crystal & symmetry & case & functional & result \\
\hline
V4AuZnC2 & P-6m2 & - & ML-r2SCAN & Young modulus 262 GPa \\
ZnBa2As2 & Cmc21, No. 36 & 300 K & ML-r2SCAN+rVV10 & lattice thermal conductivity at a grain size of 100 nm 0.96 W/(m K) \\